# Estimates from a network trained on simulations for known or invented materials (not first-principles results)

With ML-r2SCAN+rVV10 with HSE06 band edges, we obtain for Pm-3m HoTl(110) on Fm-3m RbBr(100) (remark: this method failed a lab check; 4f levels left out) a φBn of 0.68 eV.

Calculations on the (100) face of orthorhombic magnesium cadmium sulfide (Mg2CdS3) [Cmc2_1, no. 36] with ML-r2SCAN+rVV10 yield an ionization energy of 6.86 eV.

Calculations on the OsO2/AlGaN2(0001) metal-semiconductor junction with ML-r2SCAN with HSE06 band edges (remark: this method failed a lab check) yield a φBn of 1.91 eV.

With ML-r2SCAN, we obtain for monoclinic lanthanum gallium oxide (LaGaO3) [C2/c, no. 15] (remark: without LO-TO splitting) a highest-frequency Γ mode without LO–TO splitting of 765 cm-1.

With ML-r2SCAN, we obtain for the (10-10) surface of Ba3In2WO9 [P-3m1] a C adsorption energy (r2SCAN) of 3.82 eV.

Calculations on N at an interstitial site (N_i) in tetragonal manganese aluminum silicide (MnAlSi) [I4mm, no. 107] (growth conditions most conducive to defect formation) with ML-r2SCAN with HSE06 band edges (remark: further charges may be stable) yield a formation energy (EF = Eg/2) of 4.71 eV.

With ML-PBEsol, we obtain for tetragonal intermetallic SmAuBi2 [P4/nmm, no. 129] a bulk modulus K of 73 GPa.

Calculations on Hf–La–Al–O glass (18.8 at.% Hf, 12.3 at.% La, 5.1 at.% Al and 63.8 at.% O) with ML-r2SCAN with HSE06's shift (remark: a learned potential made the glass; this method failed a lab check) yield a predicted Tauc gap of 5.55 eV.